The numbers that follow are not calculations or measurements: all are machine-learned estimates of what the specified method would give. Some random noise has been added.

The ML-predicted r²SCAN number for the work of separation after relaxation of an overlayer of aluminum (001) on tantalum disilicide (0001) with 8.1e14 atoms/cm² of S at the buried interface (remark: not checked against measurements) is 0.8 J/m2.
For Sb substituting for Si at the buried interface of Al<sub>0.9</sub>Mg<sub>0.1</sub>O<sub>1.45</sub>-covered SiGe (001) (remark: an idealized interface; a learned potential made the glass), the bulk-to-interface segregation energy at the ML-predicted r²SCAN level of theory is about -0.55 eV.
The film-substrate work of separation (including relaxation, with the impurity remaining on the surface where it is more stable) obtained with ML-predicted r2SCAN+rVV10 for the cobalt (0001)/Al-terminated Ti<sub>2</sub>AlN (0001) interface with an amount of O equivalent to 0.38 ML (remark: this method has passed no lab check, and failed one on pairs that react) is 2.24 J/m2.
The ML-predicted HSE functional places the binding energy (positive if they attract) (between neutral defects) for a vacancy of O next to Y on Hf's site in HfSiO4 (I41/amd) at 4.4 eV.
The work of separation (relaxed, with the impurity staying on whichever surface gives the lower energy) obtained with ML-predicted r2SCAN+rVV10 for the tin (100)/tin dioxide (101) boundary decorated with S at a coverage of 0.92 ML (remark: this method failed a lab check: a work of adhesion's change between two substrates) is 0.8 J/m2.
Result for ruthenium (0001)/Zr-terminated calcium zirconate (010) with 4.2e14 P atoms per square centimetre between film and substrate (remark: not checked against measurements), ML-predicted r²SCAN level, interfacial work of separation (both surfaces relaxed, impurity retained by the one that binds it more strongly): about 0.6 J/m2.
Question: For cobalt (0001) on lanthanum oxyorthosilicate (100) with 1.9e14 atoms/cm² of Ti where the two meet (remark: this method failed a lab check: a work of adhesion's change between two substrates), what is the interfacial work of separation (both surfaces relaxed, impurity retained by the one that binds it more strongly) in ML-predicted r2SCAN+rVV10? Answer: about 1.62 J/m2.
With exchange and correlation described by ML-predicted HSE, the binding energy Eb (> 0 is attractive) for neutral defects for the Co_i–Be_Ge pair in diamond-cubic germanium (Fd-3m) is about 1.40 eV.
Within the ML-predicted HSE approximation, the association energy (energy cost of separating the pair) for neutral defects for a Zr interstitial defect next to a Hf interstitial defect in ZnSe takes the value 1.3 eV.
We report the ML-predicted r²SCAN energy of segregation (dopant at the optimal interface site minus dopant in the semiconductor) for an extra Zr atom between lattice sites at the interface that silicon (001) forms with Ta<sub>2</sub>Ni (relaxed from COD 1524530) (remark: an idealized interface) as -2.73 eV.
We consider lanthanum (111) on tantalum monoboride (111) with 0.86 ML of Mg where the two meet (remark: this method has passed no lab check, and failed one on pairs that react), for which the ML-predicted r2SCAN+rVV10 relaxed film-substrate work of separation is about 2.2 J/m2.
The ML-predicted r²SCAN segregation energy (minimum dopant energy over interface sites minus its energy within the semiconductor) for a single Ru interstitial where CaAl<sub>2</sub> meets silicon (111) (remark: an idealized interface) is -1.9 eV.
The entry for a single Ni interstitial at the plane of contact between Zr<sub>2</sub>Cu (relaxed from COD 1524981) and silicon (111) (remark: an idealized interface) records the ML-predicted r²SCAN segregation energy (final minus initial energy as the dopant leaves the semiconductor interior for the best interface site) as -2.2 eV.
For the pair binding energy (neutral charge states, negative if unbound) of a defect pair in molybdenum ditelluride monolayer with a single Au adatom next to an added Fe atom on top of the layer, ML-predicted HSE yields 1.3 eV.
The entry for an interface holding an amount of P equivalent to 1 ML between tin (100) and vanadium carbide (001) (remark: this method has passed no lab check, and failed one on pairs that react) records the ML-predicted r2SCAN+rVV10 relaxed separation energy per unit area as 0.4 J/m2.
Within the ML-predicted HSE approximation, the E_bind (neutral defects, positive means attraction) for the N-Bi pair (NO–BiO) in rocksalt magnesium monoxide takes the value about 0.8 eV.
ML-predicted HSE | the (Sr(Ge)–P(Ge)) defect complex in zincblende SiGe (ordered mixed crystal) | binding energy (positive if they attract) (between neutral defects) | 1.48 eV
If ML-predicted HSE is used for a dopant-vacancy complex of composition B2PV in diamond-cubic Ge (Fd-3m), the resulting total binding energy (fully separated minus clustered, neutral charge states throughout) is 1.8 eV.
